# Learned estimates of DFT results for known or invented materials

1. Rh host with Ta solute at T = 800 K: ML-DFT-r2SCAN free energy of segregation to grain boundaries -0.18 eV
2. Tc in Cu at 550 K: ML-DFT-r2SCAN free energy of segregation to grain boundaries -0.30 eV
3. Pt host with Bi solute at T = 450 K: ML-DFT-r2SCAN free energy of segregation to grain boundaries -0.74 eV
4. Pt host with S solute at T = 800 K: ML-DFT-r2SCAN free energy of segregation to grain boundaries -1.16 eV
5. Nb in Ni at 450 K: ML-DFT-r2SCAN free energy of segregation to grain boundaries -0.62 eV
6. Ni host with Ca solute at T = 600 K: ML-DFT-r2SCAN free energy of segregation to grain boundaries -1.62 eV
7. W host with Ge solute at T = 800 K: ML-DFT-r2SCAN free energy of segregation to grain boundaries -1.49 eV
8. Cu host with Te solute at T = 500 K: ML-DFT-r2SCAN free energy of segregation to grain boundaries -0.96 eV
9. Pd host with B solute at T = 400 K: ML-DFT-r2SCAN free energy of segregation to grain boundaries -0.41 eV
10. Ta host with Ni solute at T = 750 K: ML-DFT-r2SCAN free energy of segregation to grain boundaries -1.31 eV
11. Cu host with Fe solute at T = 800 K: ML-DFT-r2SCAN free energy of segregation to grain boundaries -0.14 eV
12. Tc solute in hcp Co at 700 K: ML-DFT-r2SCAN free energy of segregation to grain boundaries -0.22 eV
13. As in W at 600 K: ML-DFT-r2SCAN free energy of segregation to grain boundaries -1.87 eV
14. Al host with S solute at T = 800 K: ML-DFT-r2SCAN free energy of segregation to grain boundaries -1.03 eV
15. Ir host with Hg solute at T = 450 K: ML-DFT-r2SCAN free energy of segregation to grain boundaries -1.03 eV
16. Ag host with In solute at T = 850 K: ML-DFT-r2SCAN free energy of segregation to grain boundaries -0.11 eV
17. Cu host with Mg solute at T = 650 K: ML-DFT-r2SCAN free energy of segregation to grain boundaries -0.46 eV
18. Ti host with La solute at T = 800 K: ML-DFT-r2SCAN free energy of segregation to grain boundaries -0.42 eV
19. Ni host with S solute at T = 400 K: ML-DFT-r2SCAN free energy of segregation to grain boundaries -1.29 eV
20. Tc in Al at 850 K: ML-DFT-r2SCAN free energy of segregation to grain boundaries -0.27 eV
21. Mo host with Sr solute at T = 700 K: ML-DFT-r2SCAN free energy of segregation to grain boundaries -2.22 eV
22. Ti host with Pb solute at T = 550 K: ML-DFT-r2SCAN free energy of segregation to grain boundaries -0.35 eV
23. Ta host with Br solute at T = 550 K: ML-DFT-r2SCAN free energy of segregation to grain boundaries -1.57 eV